Properties predicted by machine learning (not simulated directly).

ML-DFT-r2SCAN run on solid solution of hydrogen in cobalt at a temperature of 500 K finished: grain-boundary segregation free energy ΔG_seg = -0.23 eV
ML-DFT-r2SCAN run on solid solution of technetium in aluminum at a temperature of 650 K finished: grain-boundary segregation free energy ΔG_seg = -0.27 eV
ML-DFT-r2SCAN run on solid solution of phosphorus in ruthenium at a temperature of 550 K finished: grain-boundary segregation free energy ΔG_seg = -1.42 eV
ML-DFT-r2SCAN run on solid solution of antimony in silver at a temperature of 700 K finished: grain-boundary segregation free energy ΔG_seg = -0.16 eV
ML-DFT-r2SCAN run on solid solution of beryllium in gold at a temperature of 600 K finished: grain-boundary segregation free energy ΔG_seg = -0.52 eV
ML-DFT-r2SCAN run on solid solution of nitrogen in platinum at a temperature of 750 K finished: grain-boundary segregation free energy ΔG_seg = -0.34 eV
ML-DFT-r2SCAN run on solid solution of antimony in tungsten at a temperature of 600 K finished: grain-boundary segregation free energy ΔG_seg = -1.84 eV
ML-DFT-r2SCAN run on solid solution of vanadium in aluminum at a temperature of 700 K finished: grain-boundary segregation free energy ΔG_seg = -0.22 eV
ML-DFT-r2SCAN run on solid solution of boron in titanium at a temperature of 650 K finished: grain-boundary segregation free energy ΔG_seg = -0.37 eV
ML-DFT-r2SCAN run on solid solution of fluorine in nickel at a temperature of 500 K finished: grain-boundary segregation free energy ΔG_seg = -1.47 eV
ML-DFT-r2SCAN run on solid solution of gold in copper at a temperature of 650 K finished: grain-boundary segregation free energy ΔG_seg = -0.33 eV
ML-DFT-r2SCAN run on Ca dissolved in Co (hcp) at 900 K finished: grain-boundary segregation free energy ΔG_seg = -1.33 eV